Surrogate-model predictions

crystal & space group & case & method & result \\
\hline
h-BN & P63/mmc & C on N's site next to Mn on B's site & ML-HSE & binding energy (neutral pair from neutral constituents, positive = bound) 1.55 eV \\
diamond-cubic Ge & Fd-3m & Pd on Ge's site next to interstitial Li & ML-HSE & binding energy (neutral pair from neutral constituents, positive = bound) 0.88 eV \\
aluminum nitride & - & Ga–Sr defect pair (GaAl–SrAl) & surrogate HSE & binding energy ((Ga$_{\mathrm{Al}}$-Sr$_{\mathrm{Al}}$)$^{-1}$ formed from Ga$_{\mathrm{Al}}^{0}$ + Sr$_{\mathrm{Al}}^{-1}$, positive = bound) -0.03 eV \\
indium phosphide & - & C–F defect pair (CP–FP) & ML-HSE & binding energy ((C$_{\mathrm{P}}$-F$_{\mathrm{P}}$)$^{+1}$ formed from C$_{\mathrm{P}}^{-1}$ + F$_{\mathrm{P}}^{+2}$, positive = bound) 0.71 eV \\
monoclinic HfO2 & P21/c & Ti on Hf's site next to interstitial H & ML-HSE & binding energy ((Ti$_{\mathrm{Hf}}$-H$_{\mathrm{i}}$)$^{-2}$ formed from Ti$_{\mathrm{Hf}}^{-1}$ + H$_{\mathrm{i}}^{-1}$, positive = bound) -0.1 eV \\
monoclinic zirconia & P2$_{1}$/c, #14 & Ba–Ni defect pair (Ba$_{\mathrm{Zr}}$–Ni$_{\mathrm{i}}$) & surrogate HSE & binding energy (Fermi energy at mid-gap, positive = bound) 0.88 eV \\
cubic boron arsenide & F-43m, #216 & Si–Cr defect pair (Si$_{\mathrm{As}}$–Cr$_{\mathrm{i}}$) & ML-estimated HSE & binding energy (Fermi energy at the conduction band edge, positive = bound) 0.2 eV \\
4H-SiC & P63mc & Bi on Si's site next to Mg on Si's site & surrogate HSE & binding energy ((Bi$_{\mathrm{Si}}$-Mg$_{\mathrm{Si}}$)$^{-1}$ formed from Bi$_{\mathrm{Si}}^{+1}$ + Mg$_{\mathrm{Si}}^{-2}$, positive = bound) 1.01 eV \\
hexagonal lanthanum oxide & - & N–F defect pair (N$_{\mathrm{O}}$–F$_{\mathrm{i}}$) & estimated HSE & binding energy (Fermi energy at mid-gap, positive = bound) 0 eV \\
cubic CeO2 & - & Ce-site Fe paired with the F interstitial & surrogate HSE & binding energy (neutral pair from neutral constituents, positive = bound) 0.87 eV \\
α-alumina & R-3c, #167 & As–Ti defect pair (AsO–TiAl) & ML-HSE & binding energy ((As$_{\mathrm{O}}$-Ti$_{\mathrm{Al}}$)$^{+1}$ formed from As$_{\mathrm{O}}^{0}$ + Ti$_{\mathrm{Al}}^{+1}$, positive = bound) 0.66 eV \\
zinc selenide & - & Be–N defect pair (BeZn–NSe) & surrogate HSE & binding energy (neutral pair from neutral constituents, positive = bound) 0.02 eV \\